Neural-network predictions for known or invented materials

ML-r2SCAN+rVV10 with HSE06 band edges run on palladium sulfide (110) grown on YCuS2 (001), coincidence cell 2 finished: valence offset (film less substrate) = 0.00 eV
ML-r2SCAN+rVV10 run on monolayer phosphorene on VSe2 finished: unrelaxed work of separation = 0.32 J/m²
ML-r2SCAN+rVV10 run on Ca2SnSe4 (space group Pnma) (remark: without LO-TO splitting) finished: highest zone-center phonon frequency = 279 cm-1
ML-r²SCAN run on Cs2YBiTe (space group Pbcm), for T = 300 K finished: isotopically pure lattice thermal conductivity = 0.44 W/(m K)
ML-r2SCAN+rVV10 with HSE06 band edges run on platinum digermanide (110) on a copper aluminum ditelluride (110) substrate (remark: this method failed a lab check) finished: electron barrier = 1.54 eV
ML-r2SCAN with HSE06 band edges run on Pd2Ge/AlGaN2 (10-10) interface (remark: this method failed a lab check) finished: electron barrier = 2.13 eV
ML-r²SCAN run on Be3CrN4 (space group P63) finished: hole mass = 1.39 m_e
ML-r²SCAN run on AlCrO4(11-1) surface (space group P2/c) finished: surface energy = 0.84 J/m2